{"compound": "LiF (110) (rock salt structure)–CuAu (101) interface", "method": "ML-r2SCAN+rVV10", "remark": "this method failed a lab check", "reversible work per unit area to separate the interface into two free surfaces [J m⁻²]": 0.52}
{"compound": "tetragonal Zn₂MnIr₅B₂", "space_group": "P4/mbm", "method": "ML-r2SCAN", "shear modulus μ [GPa]": 110}
{"compound": "S₃₃Sb₁₆Se₁₄Te₃₇ glass", "method": "ML-r2SCAN with HSE06's shift", "remark": "a learned potential made the glass; this method failed a lab check", "predicted E_Tauc [eV]": 0.81}
{"compound": "orthorhombic Zr₂TiInO", "space_group": "Cmmm", "method": "ML-r2SCAN", "predicted band-gap energy [eV]": 0.00}
{"compound": "BaF₂ (111) (fluorite structure)–Mo (110) interface", "method": "ML-r2SCAN+rVV10 with HSE06 band edges", "electron injection barrier [eV]": 2.72}
{"compound": "In₀.₀₆₂₅Al₀.₉₃₇₅As₀.₄₃₇₅P₀.₅₆₂₅/Al₀.₁₂₅Ga₀.₈₇₅As₀.₉₃₇₅Sb₀.₀₆₂₅ heterostructure, (110) orientation, at the in-plane lattice constant of GaAs", "method": "ML-HSE06 with spin–orbit coupling", "remark": "this method failed a lab check", "band offset VBM(In₀.₀₆₂₅Al₀.₉₃₇₅As₀.₄₃₇₅P₀.₅₆₂₅) − VBM(Al₀.₁₂₅Ga₀.₈₇₅As₀.₉₃₇₅Sb₀.₀₆₂₅) [eV]": -0.79}
{"compound": "triclinic CsBa₂NiO₄", "space_group": "P-1", "method": "ML-r2SCAN+U", "bulk elastic modulus [GPa]": 52}
{"compound": "Ge2Nb2O7", "space_group": "P21", "system": "interstitial O", "method": "ML-r2SCAN with HSE06 band edges", "remark": "further charges may be stable", "transition level ε(+/0) measured from the VBM [eV]": 0.76}
{"compound": "Ir alloyed with C (T = 800 K)", "method": "ML-r2SCAN", "grain boundary segregation free energy [eV]": -1.17}
{"compound": "trigonal Sr₃Rh₂N₇", "space_group": "P31m", "method": "ML-r2SCAN", "plasma frequency [eV]": 1.80}
{"compound": "trigonal W₂MoTe₂Se₄", "space_group": "P3m1", "system": "(0001) facet", "method": "ML-r2SCAN+rVV10", "E_surf [J m⁻²]": 0.16}
{"compound": "amorphous Te86Y14 oxide", "method": "ML-r2SCAN+rVV10", "remark": "a learned potential made the glass", "Young's modulus [GPa]": 46.8}